These calculated values have been blurred a little, so none is exact

| crystal | symmetry | system | theory | remark | result |
|---|---|---|---|---|---|
| polar orthorhombic HfO2 | - | N on the O site paired with Y replacing a Hf atom | approximate HSE06 | N_O–Y_Hf(+4) has rearranged away from the named sites; N_O–Y_Hf(+4) may not be converged | ε(+4/+2) − E_V 1.18 eV |
| wurtzite GaN | - | first-neighbour pair formed by As on the N sublattice and the As-on-N substitution | approximate HSE06 | - | stabilization energy of the pair in As_N(+1) + As_N(+1) → As_N–As_N(+2) 1.29 eV |
| wurtzite AlN | - | C on N's site next to Ga on Al's site | approximate HSE06 | - | transition level above valence band (+1/0) 1.29 eV |
| alpha-quartz SiO2 | P3221 | first-neighbour pair formed by Mg occupying one Si site and one C atom in place of a host O atom | approximate HSE06 | C_O–Mg_Si(+2) has rearranged away from the named sites; C_O–Mg_Si(+2) may not be converged; C_O–Mg_Si(+1) may not be converged | transition level for +2/+1 relative to the VBM 3.8 eV |
| TiO2 | I41/amd | migration of interstitial tin, anatase, charge +4 | approximate HSE06 | In r2SCAN a form with the displaced host atom further from the guest, or the host further rearranged, lies up to 0.2 eV below the lowest compact form | energy barrier for diffusion (excluding formation) (in all three dimensions) 1.58 eV |
| germanium | - | F at an interstitial site directly beside a single S atom replacing Ge | approximate HSE06 | - | association energy for S_Ge(+2) + F_i(-1) → S_Ge–F_i(+1) 1.35 eV |
| monoclinic ZrO2 | - | first-neighbour pair formed by substitutional N on the O site and substitutional N on the O site | approximate HSE06 | - | position of the +1/-2 level above the VBM 2.89 eV |
| monoclinic Ga2O3 | - | S_O substitution next to Ti on the Ga site | approximate HSE06 | - | binding energy (positive if they attract) (S_O(+2) + Ti_Ga(+1) → S_O–Ti_Ga(+3)) -0.49 eV |
| cubic diamond (C) | - | Be substituting for C | approximate HSE06 | - | energy of the +1/0 transition above the valence band top 0.38 eV |
| zinc-blende InP | F-43m | C_P-V_In pair | approximate HSE06 | C_P–v_In(+1) can rearrange into a lower defect; C_P–v_In(0) can rearrange into a lower defect; C_P–v_In can rearrange into a lower defect | ε(+1/0) − E_V 1.11 eV |
| zinc-blende GaAs | F-43m | nearest-neighbour configuration of an interstitial H atom and an empty As lattice site | approximate HSE06 | v_As–H_i can rearrange into a lower defect; v_As can rearrange into a lower defect | association energy for v_As(+1) + H_i(+1) → v_As–H_i(+2) 1.51 eV |
| ZnSe | F-43m | interstitial C atoms in the 0 charge state, zinc-blende, unpaired electrons: 2 | approximate r2SCAN | If the spin changes on the way, to 0 unpaired electrons, the barrier in r2SCAN could be as low as 0.99 eV; If the spin changes on the way, to 0 unpaired electrons, the barrier in HSE06 could be as low as 0.88 eV; In r2SCAN, in the smaller cell, this record's own spin lies at only 0.86 eV at the highest saddle of the path with 0 unpaired electrons | diffusion barrier (in all three dimensions) 1.57 eV |
| zinc-blende GaP | - | Mg on the Ga sublattice immediately neighbouring Mg at a site normally held by Ga | approximate HSE06 | - | pair binding energy for a Fermi level at mid-gap -0.09 eV |
| 4H-SiC | - | vacant Si site beside a Ti_Si substitution | approximate HSE06 | Ti_Si–v_Si(0) can rearrange into a lower defect; Ti_Si–v_Si can rearrange into a lower defect; v_Si can rearrange into a lower defect | neutral-state association energy -0.06 eV |
| c-Si | - | Bi_Si-Se_Si complex | approximate HSE06 | - | transition level for +1/0 relative to the VBM 0.85 eV |
| bixbyite Sc2O3 | - | F_O substitution beside an Al atom occupying a Sc site | approximate HSE06 | - | charge-conserving binding energy for Al_Sc(0) + F_O(-1) → Al_Sc–F_O(-1) -0.36 eV |